Machine-learning estimates, not calculations

Within ML-HSE06, Cl on O's site next to interstitial Mn in monoclinic ZrO2 is found to have a binding energy (positive if they attract) (Cl_O(+1) + Mn_i(0) → Cl_O–Mn_i(+1)) of 0.16 eV.